crystal	method	free energy of segregation to grain boundaries [eV]
Te solute in Pt at 550 K	ML-r2SCAN meta-GGA	-0.77
Hg solute in Au at 500 K	ML-r2SCAN meta-GGA	-0.27
S solute in Ta at 800 K	ML-r2SCAN meta-GGA	-2.30
Hg solute in Cu at 500 K	ML-r2SCAN meta-GGA	-0.54